Output of a DFT surrogate for materials that may not exist (not calculations).

Hf (I-43m), (100) surface / ML-r2SCAN+D4 / work function φ 3.50 eV
ZrSiSe4 (I41/amd), (100) surface / ML-r2SCAN+rVV10 / ionization potential (IP) 5.95 eV
Ni4Fe(121) (I4/m, tetragonal) / ML-RPBE / adsorption energy of atomic nitrogen at the GGA-RPBE level 0.11 eV
VLu3O7 (C2221, orthorhombic), v_V[0] defect, under vanadium-rich conditions / ML-DFT-r2SCAN / E_f 12.93 eV
W2ZnB6(11-23) (R-3m, rhombohedral) / ML-DFT-r2SCAN / surface energy 1.93 J/m^2
NiCo3Mn4Sr8O24 (P4/mmm, tetragonal) / ML-r2SCAN+U / plasma frequency 2.30 eV
Ga3PtY2 (Cm, monoclinic), interchange of one Ga atom and one Y atom, charge: 0 / ML-DFT-r2SCAN / energy required to interchange two atoms on nearby lattice sites 2.86 eV
Ag6Ga2TbBa8 (Pmm2, orthorhombic) / ML-DFT-r2SCAN / plasma frequency 1.95 eV
Sn(110) (I41/amd)/AlN(10-10) (P63mc) interface / ML-r2SCAN+rVV10 (remark: this method failed a lab check) / work of separation 1.38 J/m^2
Mn5Ge3 (P63/mcm), Ge and Mn on each other's sites, charge: 0 / ML-DFT-r2SCAN / energy required to interchange two atoms on nearby lattice sites 2.18 eV
ZnMg2Na6Ge3Te12 (P21/m, monoclinic), Sb_Ge defect, under the most favorable growth conditions for the defect / ML-r2SCAN+rVV10 with HSE06 band edges (remark: further charges may be stable) / formation energy (E_F = E_g/2) 0.85 eV
amorphous Mo42Sr33B25 oxide / ML-r2SCAN+rVV10 (remark: a learned potential made the glass) / modulus of elasticity 44.2 GPa
BaB4O7 (Pmn21, orthorhombic), V_Ba[0] defect, under barium-rich conditions / ML-DFT-r2SCAN / E_f 11.48 eV
Tl3NaI4 (R3m, rhombohedral) / ML-G0W0 with spin-orbit coupling / estimated band gap 3.25 eV
ordered TiGe0.25Si0.75 (P21/m, monoclinic) / ML-DFT-r2SCAN / electrical resistivity at 300 K 23.9 μΩ cm
film of Zr on a-HfSiO4, interfacial oxygen 2 nm⁻² / ML-DFT-r2SCAN (remark: a learned potential made the glass; this method failed a lab check) / WF_eff 3.92 eV
Al0.56Fe0.35B0.09 metallic glass / ML-DFT-r2SCAN (remark: a learned potential made the glass) / formation energy -0.01 eV/atom
monolayer GaTe on ZrN(100) / ML-r2SCAN+rVV10 with HSE06 band edges (remark: this method failed a lab check) / Schottky barrier Φ_n 0.30 eV
Fe0.77B0.17P0.06 metallic glass / ML-DFT-r2SCAN (remark: a learned potential made the glass) / formation energy -0.02 eV/atom
amorphous silicon titanium oxynitride (Ti/(Si+Ti) = 0.5, N/(N+O) = 0.16) / ML-DFT-r2SCAN (remark: a learned potential made the glass) / formation energy -2.61 eV/atom
cubic antiperovskite Na3OI / an ML model of an optimally tuned hybrid / estimated band gap 4.65 eV
SrAl2O4 (P21/c), interstitial Sr, in the growth that favours it most / ML-r2SCAN with HSE06 band edges (remark: further charges may be stable) / formation energy (E_F = E_g/2) -0.73 eV
Th3Mn2Po6P2Os2 (P212121, orthorhombic) / ML-r2SCAN+rVV10 / average electron effective mass 1.34 m₀
GaSb(001) covered by HfNi2Ga / ML-r2SCAN with HSE06 band edges (remark: this method failed a lab check) / Schottky barrier Φ_n 0.30 eV
Pt(001) on an anti-rutile-structured Ti2N(101) substrate / ML-r2SCAN+rVV10 (remark: this method failed a lab check) / work of separation 4.74 J/m^2
ZrHfSrTe2O11 (R3, rhombohedral) / ML-DFT-r2SCAN / incompressibility 111 GPa
LaRu2(110) (Fd-3m)/LaSe(100) (Fm-3m) interface / ML-r2SCAN+rVV10 (remark: this method failed a lab check) / work of separation 2.09 J/m^2
Sc2CaO4(100) (Pnma, orthorhombic), from the bulk band edges / ML-DFT-HSE06 / ionization potential (IP) 5.36 eV
Ca3CoRhO6 (R-3c) / ML-DFT-r2SCAN / high-frequency dielectric constant ε_∞ 6.40
BeNi3 (Pmmn, orthorhombic) / ML-DFT-r2SCAN / estimated band gap 0.00 eV
YB12 on O-terminated diamond(111) / ML-DFT-r2SCAN / interface energy -5.91 J/m^2
film of a-Ba0.8Si0.2O1.2 on InP / ML-r2SCAN with hybrid band edges (remark: a learned potential made the glass; this method failed a lab check) / electron injection barrier 2.15 eV